Machine-learning estimates, not calculations

Within estimated r²SCAN+rVV10, a film of Pb3O4(100) [Pbam] on SrTiO3(110) [Pm-3m] is found to have a work of separation (WoS) of 1.18 J/m².

Within estimated r²SCAN+rVV10, a film of Al(110) [Fm-3m] on SiO2(01-11) [P3221] (remark: this method failed a lab check: work of separation) is found to have a work of separation (WoS) of 1.24 J/m².

a film of Nb3Au(110) [Pm-3n] on HfMo2(110) [Fd-3m] was studied in estimated r²SCAN+rVV10, where its work of separation (WoS) equals 5.72 J/m².

Al3Sc(111)/rock salt-structured HfC(110) was studied in estimated r²SCAN+rVV10 (remark: this method has passed no lab check, and failed one on pairs that react), where its interfacial cleavage energy equals 4 J/m².